a-B0.52Si0.33Y0.15O1.665 by ML-r2SCAN with HSE06's shift (remark: a learned potential made the glass; this method failed a lab check) → real part of the refractive index at 633 nm 1.570
a-Sn0.38Ga0.35In0.27O1.69 by ML-r2SCAN with HSE06's shift (remark: a learned potential made the glass; this method failed a lab check) → real part of the refractive index at 633 nm 2.036
amorphous aluminum lanthanum zirconium oxynitride (La/(Al+La+Zr) = 0.14, Zr/(Al+La+Zr) = 0.08, N/(N+O) = 0.38) by ML-r2SCAN with HSE06's shift (remark: a learned potential made the glass; this method failed a lab check) → real part of the refractive index at 633 nm 1.982
a-Zn0.52Sn0.33W0.15O1.63 by ML-r2SCAN with HSE06's shift (remark: a learned potential made the glass; this method failed a lab check) → real part of the refractive index at 633 nm 2.046
a-Si0.65Ba0.26Al0.09O1.695 by ML-r2SCAN with HSE06's shift (remark: a learned potential made the glass; this method failed a lab check) → real part of the refractive index at 633 nm 1.588
a-Y0.63Si0.23Zr0.14O1.685 by ML-r2SCAN with HSE06's shift (remark: a learned potential made the glass; this method failed a lab check) → real part of the refractive index at 633 nm 1.915
a-Nb0.51N0.17H0.32 (2.464 g/cc) by ML-r2SCAN with HSE06's shift (remark: a learned potential made the glass; this method failed a lab check) → real part of the refractive index at 633 nm 2.74
amorphous Sn47Se45W8 oxide by ML-r2SCAN with HSE06's shift (remark: a learned potential made the glass; this method failed a lab check) → real part of the refractive index at 633 nm 1.940
a-P0.77Si0.23O2.39 by ML-r2SCAN with HSE06's shift (remark: a learned potential made the glass; this method failed a lab check) → real part of the refractive index at 633 nm 1.529
amorphous hafnium silicon oxynitride (Si/(Hf+Si) = 0.21, N/(N+O) = 0.2) by ML-r2SCAN with HSE06's shift (remark: a learned potential made the glass; this method failed a lab check) → real part of the refractive index at 633 nm 2.121
a-Ta0.6Al0.25Bi0.1Ti0.05O2.125 by ML-r2SCAN with HSE06's shift (remark: a learned potential made the glass; this method failed a lab check) → real part of the refractive index at 633 nm 2.044
a-Ti0.51Bi0.23Al0.22Si0.04O1.775 by ML-r2SCAN with HSE06's shift (remark: a learned potential made the glass; this method failed a lab check) → real part of the refractive index at 633 nm 2.244
amorphous Sn66Ga27Si7 oxide by ML-r2SCAN with HSE06's shift (remark: a learned potential made the glass; this method failed a lab check) → real part of the refractive index at 633 nm 1.997
amorphous zirconium aluminum oxynitride (Al/(Zr+Al) = 0.05, N/(N+O) = 0.85) by ML-r2SCAN with HSE06's shift (remark: a learned potential made the glass; this method failed a lab check) → real part of the refractive index at 633 nm 2.76
a-C0.38Se0.03O0.05H0.54 (1.895 g/cc) by ML-r2SCAN with HSE06's shift (remark: a learned potential made the glass; this method failed a lab check) → real part of the refractive index at 633 nm 1.930
amorphous Si40Ti28Sr16Al16 oxide by ML-r2SCAN with HSE06's shift (remark: a learned potential made the glass; this method failed a lab check) → real part of the refractive index at 633 nm 1.756
a-In0.51Te0.24Si0.25O1.745 by ML-r2SCAN with HSE06's shift (remark: a learned potential made the glass; this method failed a lab check) → real part of the refractive index at 633 nm 1.937
a-Ta0.52Ti0.37Ge0.11O2.26 by ML-r2SCAN with HSE06's shift (remark: a learned potential made the glass; this method failed a lab check) → real part of the refractive index at 633 nm 2.154
amorphous Hf75Ba15Ge10 oxide by ML-r2SCAN with HSE06's shift (remark: a learned potential made the glass; this method failed a lab check) → real part of the refractive index at 633 nm 1.985
a-Ti0.59Zr0.41O2 by ML-r2SCAN with HSE06's shift (remark: a learned potential made the glass; this method failed a lab check) → real part of the refractive index at 633 nm 2.333
a-Ge0.7Nb0.25Bi0.05O2.1 by ML-r2SCAN with HSE06's shift (remark: a learned potential made the glass; this method failed a lab check) → real part of the refractive index at 633 nm 1.794
amorphous Hf59Sc16Zr13Ti12 oxide by ML-r2SCAN with HSE06's shift (remark: a learned potential made the glass; this method failed a lab check) → real part of the refractive index at 633 nm 2.141
amorphous B48C24H21N7 at 2.634 g/cm³ by ML-r2SCAN with HSE06's shift (remark: a learned potential made the glass; this method failed a lab check) → real part of the refractive index at 633 nm 2.95
a-B0.74Ta0.26O1.76 by ML-r2SCAN with HSE06's shift (remark: a learned potential made the glass; this method failed a lab check) → real part of the refractive index at 633 nm 1.703
amorphous hafnium scandium silicon oxynitride (Sc/(Hf+Sc+Si) = 0.29, Si/(Hf+Sc+Si) = 0.23, N/(N+O) = 0.5) by ML-r2SCAN with HSE06's shift (remark: a learned potential made the glass; this method failed a lab check) → real part of the refractive index at 633 nm 2.311
a-SnBGaOx (Sn:B:Ga = 65:21:14) by ML-r2SCAN with HSE06's shift (remark: a learned potential made the glass; this method failed a lab check) → real part of the refractive index at 633 nm 1.959
amorphous In56Zn26Cr18 oxide by ML-r2SCAN with HSE06's shift (remark: a learned potential made the glass; this method failed a lab check) → real part of the refractive index at 633 nm 2.118
amorphous hafnium strontium oxynitride (Sr/(Hf+Sr) = 0.12, N/(N+O) = 0.71) by ML-r2SCAN with HSE06's shift (remark: a learned potential made the glass; this method failed a lab check) → real part of the refractive index at 633 nm 2.542
amorphous As44Si28Zn16Ta12 oxide by ML-r2SCAN with HSE06's shift (remark: a learned potential made the glass; this method failed a lab check) → real part of the refractive index at 633 nm 1.734
a-B0.59Ti0.41O1.705 by ML-r2SCAN with HSE06's shift (remark: a learned potential made the glass; this method failed a lab check) → real part of the refractive index at 633 nm 1.899
amorphous Ti43Zr27Y16Si14 oxide by ML-r2SCAN with HSE06's shift (remark: a learned potential made the glass; this method failed a lab check) → real part of the refractive index at 633 nm 2.139
a-B0.48Al0.44Zr0.08O1.54 by ML-r2SCAN with HSE06's shift (remark: a learned potential made the glass; this method failed a lab check) → real part of the refractive index at 633 nm 1.639